| Compound | Symmetry | Theory | Predicted band gap [eV] |
|---|---|---|---|
| PbSnO4 | Cmmm, #65 | ML-G0W0 with spin-orbit coupling | 1.55 |
| WO2F2 | Pmc21, #26 | ML-HSE06 | 4.15 |
| CaCoTaN3 | Cc, #9 | ML-HSE06 | 2.58 |
| BeZn4SiSe7 | P-1 | ML-HSE06 | 2.77 |
| La2YSbO7 | Imma | ML-HSE06 | 4.54 |
| C10Li12INO2 | P21, #4 | ML-HSE06 | 3.07 |
| PaIBr6 | C2/m | ML-HSE06 | 2.55 |
| Li2Sr9Zn4O14 | C2/m, #12 | ML-HSE06 | 3.96 |
| Ba2Ca3Al6In4Te20 | P1, #1 | ML-HSE06 | 2.16 |
| CaYCuSe3 | P21/m, #11 | ML-HSE06 | 1.42 |
| BiPF6 | Fm-3m, #225 | ML-HSE06 | 4.48 |
| Ga5(MnO4)4 | P-1, #2 | ML-HSE06 | 2.35 |
| C6H3ClF3NO | P21/c, #14 | ML-HSE06 | 4.28 |
| YLu3Bi2As4P2O24 | C2/c, #15 | ML-HSE06 | 5.47 |
| C16H24N2NiO14S2 | P-1, #2 | ML-HSE06 | 3.81 |
| LiHCO3 | P21, #4 | ML-HSE06 | 7.51 |
| Li2TiN2 | P-3m1, #164 | ML-DD-r2SCANH with spin-orbit coupling | 1.75 |
| Al3Si2As3 | Pmn21, #31 | ML-GW (G0W0@r2SCAN) | 1.91 |
| Li3LaAs2 | Pmn21, #31 | ML-HSEsol | 0.97 |
| CuGaOSe | P21/c, #14 | ML-HSE06 | 1.08 |
| Ca3Cu4O7 | Cmmm | ML-HSE06 | 2.79 |
| CaSb2F11 | Ibam, #72 | ML-HSE06 | 0.00 |
| ZnInB2As3Se | Pmm2 | ML-HSE06 | 1.26 |
| PtP2O6 | Pmna | ML-DD-r2SCANH with spin-orbit coupling | 6.23 |